Predictions of a model fitted to DFT for materials that may not exist (not simulated directly).

Calculations on a La-for-Hg substitution (LaHg) in HgNa2O2 (I4/mmm) with ML-DD-RSH-CAM (remark: further charges may be stable) yield a (0/+) thermodynamic transition level above the valence band edge of 3.41 eV.
With ML-r²SCAN, we obtain for Si at infinite dilution in Rh (Fm-3m) a solution enthalpy referenced to the pure solute element of -1.57 eV.
Calculations on the (001) facet of Al2SrSb (Pmmn) with ML-r²SCAN yield a work function φ of 2.57 eV.
Calculations on SrPr2Lu2O7 (P21) with ML-r²SCAN, without spin-orbit coupling, averaged at 300 K, over all directions yield a mean hole effective mass mh* of 2.84 mₑ.
Calculations on Ta dissolved in Ni at 450 K with ML-r²SCAN yield a free energy of grain boundary segregation of -0.52 eV.
With ML-r²SCAN+rVV10, we obtain for the (201) facet of In7As5Te3 (Cm) an ionisation energy of 5.27 eV.
Calculations on Al3MnK3H13 (P2_1/m) with ML-r²SCAN yield an εs of 7.4.
Calculations on Pd9Nb10 (Immm) with ML-r²SCAN yield a formation energy of -0.27 eV atom⁻¹.